Estimates for ideal, clean interfaces

MoB<sub>2</sub>(10-14)/TiAl(001) stack; ML-estimated r2SCAN+rVV10; work of separation W<sub>sep</sub>: 5.53 J/m2
Ti<sub>5</sub>Si<sub>3</sub>(10-10)/AlN(10-10) stack; ML-estimated r2SCAN+rVV10 (remark: this method failed a lab check: work of separation); work of separation W<sub>sep</sub>: 2.74 J/m2
TaN(11-20) [P-62m]/LaZn(110) stack; ML-estimated r2SCAN+rVV10; work of separation W<sub>sep</sub>: 2.72 J/m2
SrTl(110)/CuAu(110) stack; ML-estimated r2SCAN+rVV10; work of separation W<sub>sep</sub>: 2.11 J/m2
Nb<sub>3</sub>Si<sub>2</sub>(110)/trigonal SiO<sub>2</sub>(01-11) stack; ML-estimated r2SCAN+rVV10 (remark: this method failed a lab check: work of separation); work of separation W<sub>sep</sub>: 2.12 J/m2
WC(11-20)/SrCN<sub>2</sub>(11-20) stack; ML-estimated r2SCAN+rVV10 (remark: this method failed a lab check: work of separation); work of separation W<sub>sep</sub>: 1.6 J/m2
Al(111)/TiSi<sub>2</sub>(010) (C54 type); ML-estimated r2SCAN+rVV10 (remark: this method has passed no lab check, and failed one on pairs that react); work of separation W<sub>sep</sub>: 2.33 J/m2
Pd<sub>3</sub>Sn(111)/SrCl<sub>2</sub>(111) stack; ML-estimated r2SCAN+rVV10 (remark: this method failed a lab check: work of separation); work of separation W<sub>sep</sub>: 0.46 J/m2
TmAu(110)/Zr<sub>3</sub>O(10-11) stack; ML-estimated r2SCAN+rVV10; work of separation W<sub>sep</sub>: 2.66 J/m2
NbAs(001)/LaS(100) stack; ML-estimated r2SCAN+rVV10; work of separation W<sub>sep</sub>: 2.16 J/m2
BaAg<sub>2</sub>(011)/WSe<sub>2</sub>(0001) stack; ML-estimated r2SCAN+rVV10 (remark: this method failed a lab check: work of separation); work of separation W<sub>sep</sub>: 0.73 J/m2
Pnnm CrB4(101) on R-3 La4Ti3O12(10-14); ML-estimated r2SCAN+rVV10 (remark: this method failed a lab check: work of separation); work of separation W<sub>sep</sub>: 1.31 J/m2